Machine-learning estimates, not calculations

Q: What does ML-predicted HSE06 give for substitutional calcium on the zirconium sublattice next to indium at a zirconium site in monoclinic ZrO2?
A: The binding energy (Fermi level at mid-gap) is -0.27 eV.

Q: What does ML-predicted HSE06 give for the Zn-on-Mg substitution paired with a single Mg vacancy at nearest-neighbour distance in rock-salt MgO?
A: The binding energy, neutral complex from neutral partners is 1.32 eV.

Task: estimate the ML-predicted HSE06 result for the nearest-neighbour configuration of one Ge atom in place of a host C atom and an interstitial Co atom in diamond (C).
Answer: binding energy (positive if they attract) (Fermi level at the valence band's top) -0.19 eV

Q: What does estimated HSE06 give for a complex of one Ca atom in place of a host Hf atom and interstitial N at nearest-neighbour separation in monoclinic HfO2?
A: The pair binding energy at total charge -5 is -0.92 eV.

Task: estimate the ML-predicted HSE06 result for a nearest-neighbor pair of Cu at a Zn site and substitutional Ba on the Zn sublattice in sphalerite ZnSe.
Answer: equilibrium binding energy at the conduction band's bottom 0.15 eV

Task: estimate the ML-estimated HSE06 result for the nearest-neighbour pair of the C monovacancy and P substituting for Si in 3C-SiC.
Answer: fixed-charge binding energy for P_Si(+1) + v_C(+1) → P_Si–v_C(+2) 0.28 eV

Task: estimate the ML-HSE06 result for a single Ge atom replacing Ga and Lu substituting for Ga on neighbouring sites in β-Ga2O3.
Answer: binding energy at E_F = the host's own trapped hole's level 0.03 eV

Task: estimate the ML-predicted HSE06 result for the As_N-W_Ga complex in wurtzite GaN (space group P63mc).
Answer: pair binding energy (As_N(0) + W_Ga(+1) → As_N–W_Ga(+1)) 0.51 eV